Neural-network predictions:

* Sb$_6$PTe$_3$S$_2$ (space group C2/m): ML-r2SCAN+rVV10 interband ε2 (0.75 eV) 26.8
* NbRu$_3$ (space group Pm-3m): ML-r²SCAN interband ε2 (0.75 eV) 55
* RhPtSi$_4$ (space group P2/m): ML-r²SCAN interband ε2 (0.75 eV) 24.1
* ScIrAlO (space group I4/mmm): ML-r²SCAN interband ε2 (0.75 eV) 7.6
* Pd$_3$Bi$_2$P (space group Cmc2$_1$): ML-r²SCAN interband ε2 (0.75 eV) 62
* Nb$_3$Al$_7$In$_{12}$Pd$_4$ (space group R3): ML-r²SCAN interband ε2 (0.75 eV) 46.8
* HfTi$_3$Ru$_2$ (space group P4mm): ML-r²SCAN interband ε2 (0.75 eV) 33.1
* Y$_3$Pd$_2$Al$_2$ (space group Cmmm): ML-r²SCAN interband ε2 (0.75 eV) 45.6
* Mg$_4$Ru$_3$Cu (space group P-6m2): ML-r²SCAN interband ε2 (0.75 eV) 36.5
* BaNi$_6$In$_6$ (space group Immm): ML-r²SCAN interband ε2 (0.75 eV) 52
* LiScNi$_2$Zn$_2$ (space group P-3m1): ML-r²SCAN interband ε2 (0.75 eV) 44.7
* Sr$_3$Y$_3$In$_4$Pd$_8$ (space group C2/m): ML-r²SCAN interband ε2 (0.75 eV) 49.3
* Zr6Ni2Ag3Ir9Pt6 (space group P4/mmm): ML-r²SCAN interband ε2 (0.75 eV) 35.5
* Sr$_3$Al$_{11}$ (space group Immm): ML-r²SCAN interband ε2 (0.75 eV) 54
* Sc$_{14}$TiAl$_8$Co$_6$ (space group C2/c): ML-r²SCAN interband ε2 (0.75 eV) 40.7
* Ca4ZnGa (space group P4/mmm): ML-r²SCAN interband ε2 (0.75 eV) 37.4
* Ti$_2$Nb$_2$Ir (space group I4/mmm): ML-r²SCAN interband ε2 (0.75 eV) 71
* Mg$_7$Pb$_2$Pt (space group P3m1): ML-r²SCAN interband ε2 (0.75 eV) 21.0
* Ca$_2$Pd$_6$P$_3$ (space group P1): ML-r²SCAN interband ε2 (0.75 eV) 39.7
* Mg$_2$Ir$_2$P (space group P4/mbm): ML-r²SCAN interband ε2 (0.75 eV) 16.2
* HfScNi$_6$Ge$_4$Sb (space group I4$_1$/amd): ML-r²SCAN interband ε2 (0.75 eV) 36.2
* Ti$_3$Mg$_3$AuCuAg (space group P-6): ML-r²SCAN interband ε2 (0.75 eV) 54
* Sc$_8$Ni$_2$Pt (space group C2/m): ML-r²SCAN interband ε2 (0.75 eV) 37.4
* Hf$_4$C$_2$SbAs (space group P-6m2): ML-r²SCAN interband ε2 (0.75 eV) 34.7